Estimated by a model fitted to DFT

| compound | theory | remark | result |
|---|---|---|---|
| Al (111)/FeRh (100) stack | ML-estimated r²SCAN+rVV10 | - | work of interfacial separation 3.82 J/m² |
| rock salt-structured NaCl (110) covered by Au (111) | ML-estimated r²SCAN+rVV10 | this method failed a lab check: a work of adhesion's change between two substrates | work of separation (WoS) 0.46 J/m² |
| Zn2SnO4 (001) [spinel (100)]/RbN3 (001) stack | ML-estimated r²SCAN+rVV10 | - | work of interfacial separation 0.77 J/m² |
| MnPd (110)/GaP (110) stack | ML-estimated r²SCAN+rVV10 | this method failed a lab check: work of separation | work of interfacial separation 1.92 J/m² |
| Cu2O (111)/Xe (100) stack | ML-estimated r²SCAN+rVV10 | - | work of interfacial separation 0.24 J/m² |
| InGaP2 (112) [zincblende (110)]/ScAuSn (110) stack | ML-estimated r²SCAN+rVV10 | - | work of interfacial separation 1.52 J/m² |
| P-6m2 ZrTe(10-11) on Im-3m Fe(110) | ML-estimated r²SCAN+rVV10 | - | work of interfacial separation 2.95 J/m² |
| V2AlC (0001)/Ba3Nb2O8 (0001) stack | ML-estimated r²SCAN+rVV10 | this method failed a lab check: work of separation | work of interfacial separation 1.3 J/m² |
| P63/mmc MnAs(10-10) on I4/mcm Fe2B(001) | ML-estimated r²SCAN+rVV10 | - | work of interfacial separation 2.68 J/m² |
| NiGe (011)/LaSeF (10-10) stack | ML-estimated r²SCAN+rVV10 | this method failed a lab check: work of separation | work of interfacial separation 0.4 J/m² |
| V3Si (100)/NaI (110) stack | ML-estimated r²SCAN+rVV10 | this method failed a lab check: work of separation | work of interfacial separation 0.77 J/m² |
| RhTe (10-10)/LiZnN (100) stack | ML-estimated r²SCAN+rVV10 | this method failed a lab check: work of separation | work of interfacial separation 0.9 J/m² |
| InBi (001)/DyNiSb (110) stack | ML-estimated r²SCAN+rVV10 | this method failed a lab check: work of separation | work of interfacial separation 1.05 J/m² |
| LaYO3 (100)/KNiF3 (100) stack | ML-estimated r²SCAN+rVV10 | - | work of interfacial separation 1.19 J/m² |
| FeB (001)/monoclinic Al2O3 (100) stack | ML-estimated r²SCAN+rVV10 | this method failed a lab check: work of separation | work of interfacial separation 0.93 J/m² |
| P63/mmc Re(10-10) on P63/mmc Hf(10-10) | ML-estimated r²SCAN+rVV10 | - | work of interfacial separation 5.05 J/m² |